| compound | functional | remark | rigid work of separation [J/m2] |
|---|---|---|---|
| crystalline Pt3HfC4/amorphous HfO2 interface, with 4.5 interfacial O atoms per nm² | ML-r²SCAN | a learned potential made the glass | 3.3 |
| Cr3Sr/amorphous SiO2 interface | ML-r²SCAN | a learned potential made the glass | 2.3 |
| crystalline AlBe/amorphous Al2O3 interface, with 4.5 interfacial O atoms per nm² | ML-r²SCAN | a learned potential made the glass | 2.5 |
| Sb3Be/amorphous SiO2 interface | ML-r²SCAN | a learned potential made the glass | 0.3 |